Compound & Symmetry & Method & R2SCAN gap with the coupling [eV] \\
\hline
CdAlSbTe & Pca2$_{1}$ & ML-r²SCAN with spin–orbit coupling & 1.39 \\
BiGeF7 & P21 & ML-r²SCAN with spin–orbit coupling & 4.50 \\
LiAgGa2S4 & I-4 & ML-r²SCAN with spin–orbit coupling & 2.46 \\
Na2S3Te3O16 & C2 & ML-r²SCAN with spin–orbit coupling & 3.91 \\